Surrogate-model predictions

Compound  Functional  Remark  Work of separation (WoS) [J/m2]
titanium disilicide (021) (Cmcm)/lithium selenide (111)  surrogate r²SCAN+rVV10  this method failed a lab check: work of separation  0.44
P63/mmc Zr(10-10) on R3m Sb2TeSe2(0001)  surrogate r²SCAN+rVV10  this method failed a lab check: work of separation  2.7